Machine-learning estimates (not calculations):

Calculations on the (110) face of NaZrTa<sub>2</sub>TiCr<sub>4</sub>Ru<sub>3</sub> (space group P4/mmm) with ML-r2SCAN meta-GGA yield a surface formation energy of 1.98 J/m². Calculations on a film of Cmcm Hf<sub>3</sub>AlN(021) on P-4m2 HgCdTe<sub>2</sub>(100) [zincblende (110)] with ML-r2SCAN+rVV10 with HSE06 band edges (remark: this method failed a lab check) yield an electron barrier height of -0.44 eV.